Rough figures, taken from calculations and perturbed at random

When one Zr atom in place of a host Hf atom in the first coordination shell of the V_O defect in polar orthorhombic HfO2 is calculated with approximate HSE06, the thermodynamic 0/-1 level above the valence band is 5.22 eV. We ran approximate HSE06 on the nearest-neighbour pair of the Ge_Zr substitutional defect and a single F interstitial in monoclinic ZrO2 in P21/c (remark: Ge_Zr–F_i can rearrange into a lower defect; F_i can rearrange into a lower defect) and found that its pair binding energy (Ge_Zr(-2) + F_i(-1) → Ge_Zr–F_i(-3)) is -0.31 eV.